ML-r2SCAN+rVV10 gives melt-quenched amorphous Si$_{0.74}$Ge$_{0.11}$Hf$_{0.1}$Zn$_{0.05}$O$_{1.3}$N$_{0.433}$ (remark: a learned potential made the glass) an energy of formation of -2.33 eV/atom.
ML-r2SCAN meta-GGA gives Cd$_3$IrO$_6$ (P2/c) an average electron effective mass of 3.4 m_e.
ML-r2SCAN+rVV10 gives LaLuTlInBr$_{12}$ (C2) a hole mass of 3.19 m_e.
ML-r2SCAN+rVV10 predicts that Na$_4$MnO$_3$ (Imm2) has a shear modulus G of 27.6 GPa.